Estimates for ideal, clean interfaces

compound & theory & remark & work of separation [J/m²] \\
\hline
KGa3(112) (I-4m2) deposited on Na3OCl(100) (Pm-3m) & ML-estimated r2SCAN+rVV10 & - & 0.87 \\
ThGe(100) (Fm-3m) deposited on SrCuAs(0001) (P63/mmc) & ML-estimated r2SCAN+rVV10 & this method failed a lab check: work of separation & 0.74 \\
Rb2Se3(110) (Cmc21) deposited on Mg3Sb2(0001) (P-3m1) & ML-estimated r2SCAN+rVV10 & - & 0.58 \\
VIr3(110) (Pm-3m) deposited on Au(111) (Fm-3m) & ML-estimated r2SCAN+rVV10 & - & 3.21 \\
Cu(110) (Fm-3m) deposited on Os(10-10) (P63/mmc) & ML-estimated r2SCAN+rVV10 & - & 3.96 \\
P6/mmm LaCu2(0001) on Im-3m Fe(110) & ML-estimated r2SCAN+rVV10 & - & 2.93 \\
Ni3Si(110) (Pm-3m) deposited on ZrSi2(021) (Cmcm) & ML-estimated r2SCAN+rVV10 & - & 4.3 \\
I4/mcm Pt3Ge(211) on P63/mmc Mg(0001) & ML-estimated r2SCAN+rVV10 & - & 3.22 \\
BiTi8O7(010) (Cmmm) deposited on ZnGa2S4(100) (I-4) & ML-estimated r2SCAN+rVV10 & this method failed a lab check: work of separation & 0.83 \\
SrMg(111) (Pm-3m) deposited on Al5C3N(0001) (P63/mmc) & ML-estimated r2SCAN+rVV10 & this method failed a lab check: work of separation & 1.1 \\
MoO2(100) (P42/mnm) deposited on CrB(010) (Cmcm) & ML-estimated r2SCAN+rVV10 & - & 2.85 \\
CoB(001) (Pnma) deposited on MgAl2C2(0001) (P-3m1) & ML-estimated r2SCAN+rVV10 & this method failed a lab check: work of separation & 2.84 \\
Fd-3m ZnGa2O4(110) on R-3m B6P(10-11) & ML-estimated r2SCAN+rVV10 & - & 2.23 \\
P-6m2 WN(0001) on Ama2 Sr2GeSe4(100) & ML-estimated r2SCAN+rVV10 & this method failed a lab check: work of separation & 1.31 \\
YIr2(110) (Fd-3m) deposited on LaAlO3(110) (Pm-3m) & ML-estimated r2SCAN+rVV10 & this method failed a lab check: work of separation & 1.74 \\
SnTe(100) (Fm-3m) deposited on Ca4P2O(001) (I4/mmm) & ML-estimated r2SCAN+rVV10 & - & 1.02 \\
V2AlC(0001) (P63/mmc) deposited on Ba3As2O8(0001) (R-3m) & ML-estimated r2SCAN+rVV10 & this method failed a lab check: work of separation & 1.25 \\
Al(100) (Fm-3m) deposited on Mo3Ga(110) (Pm-3n) & ML-estimated r2SCAN+rVV10 & - & 4.53 \\
NbPd3(001) (I4/mmm) deposited on Pt2Si(100) (I4/mmm) & ML-estimated r2SCAN+rVV10 & - & 4.05 \\
NdTe(100) (Fm-3m) deposited on Ag2F(01-11) (P-3m1) & ML-estimated r2SCAN+rVV10 & - & 1.66 \\
P63/mmc Lu(0001) on Cmcm Y3Ge4(001) & ML-estimated r2SCAN+rVV10 & - & 2.39 \\
TiSi2(010) (Cmcm) deposited on KCl(100) (Fm-3m) & ML-estimated r2SCAN+rVV10 & this method failed a lab check: work of separation & 0.4 \\
LaMg2(111) (Fd-3m) deposited on CoSi(100) (P213) & ML-estimated r2SCAN+rVV10 & - & 2.91 \\
Al3Sc(111)–LiCl(110) interface & ML-estimated r2SCAN+rVV10 & this method failed a lab check: a work of adhesion's change between two substrates & 0.53 \\